Surrogate-model predictions for real and hypothetical materials (not calculations):

ε-Cu15Si4 (100)/SiC (110) [F-43m] stack / ML-r²SCAN+rVV10 with HSE06 band edges (remark: this method failed a lab check) / n-type barrier height 0.6 eV